Properties predicted by machine learning for known or invented materials.

ML-r²SCAN run on V₂Te₃ (P2₁/m) finished: predicted energy gap = 0.0 eV
ML-r²SCAN with HSE06 band edges run on MgEr on CdSe(0001) (remark: this method failed a lab check; 4f levels left out) finished: φBn = -0.6 eV
ML-r²SCAN+rVV10 run on PbI₂(0001) (P6₃mc) [4H polytype]/TaON(100) (P2₁/c) (remark: this method failed a lab check) finished: W_sep = 0.3 J/m^2
ML-r²SCAN run on Y₃PbS₂ (Immm) finished: bulk modulus B = 77 GPa